## tetragonal Ru4GaAl (space group P4/mmm, tetragonal)
ML-r²SCAN results
volume-normalized absorption cross section of a small nanosphere in water (400–700 nm): 8.86 μm²/μm³

## monoclinic Rh6PtGa (space group C2/m, monoclinic)
ML-r²SCAN results
volume-normalized absorption cross section of a small nanosphere in water (400–700 nm): 8.68 μm²/μm³

## trigonal Na2Mn2Zn17Ni10 (space group P3, trigonal)
ML-r²SCAN results
volume-normalized absorption cross section of a small nanosphere in water (400–700 nm): 17.1 μm²/μm³

## monoclinic Mg8CuGa2 (space group C2/m, monoclinic)
ML-r²SCAN results
volume-normalized absorption cross section of a small nanosphere in water (400–700 nm): 7.78 μm²/μm³

## cubic Ti3Al2CuCN (space group Pm-3m, cubic)
ML-r²SCAN results
volume-normalized absorption cross section of a small nanosphere in water (400–700 nm): 14.1 μm²/μm³

## monoclinic MgIn (space group P2/m, monoclinic)
ML-r²SCAN results
volume-normalized absorption cross section of a small nanosphere in water (400–700 nm): 5.63 μm²/μm³

## tetragonal CaZnIn8Cu (space group P4/mmm, tetragonal)
ML-r²SCAN results
volume-normalized absorption cross section of a small nanosphere in water (400–700 nm): 7.50 μm²/μm³

## orthorhombic Sc4PCu2 (space group Cmcm, orthorhombic)
ML-r²SCAN results
volume-normalized absorption cross section of a small nanosphere in water (400–700 nm): 20.3 μm²/μm³

## Mg5Ir10Ge16 (space group F-43m)
ML-r²SCAN results
volume-normalized absorption cross section of a small nanosphere in water (400–700 nm): 9.8 μm²/μm³

## orthorhombic P2OsB6 (space group Pbam, orthorhombic)
ML-r²SCAN results
volume-normalized absorption cross section of a small nanosphere in water (400–700 nm): 9.5 μm²/μm³

## hexagonal SrBaGe (space group P63/mmc, hexagonal)
ML-r²SCAN results
volume-normalized absorption cross section of a small nanosphere in water (400–700 nm): 15.1 μm²/μm³

## triclinic ScV3P4Rh2 (space group P-1, triclinic)
ML-r²SCAN results
volume-normalized absorption cross section of a small nanosphere in water (400–700 nm): 12.8 μm²/μm³

## HfPtRh (space group I4mm)
ML-r²SCAN results
volume-normalized absorption cross section of a small nanosphere in water (400–700 nm): 10.6 μm²/μm³

## cubic La4SiSnGe5 (space group Fm-3, cubic)
ML-r²SCAN results
volume-normalized absorption cross section of a small nanosphere in water (400–700 nm): 15.0 μm²/μm³

## hexagonal Ba3Ni6Pt3Au2 (space group P63mc, hexagonal)
ML-r²SCAN results
volume-normalized absorption cross section of a small nanosphere in water (400–700 nm): 17.2 μm²/μm³

## monoclinic Ba2Pt6InAl (space group C2/m, monoclinic)
ML-r²SCAN results
volume-normalized absorption cross section of a small nanosphere in water (400–700 nm): 14.8 μm²/μm³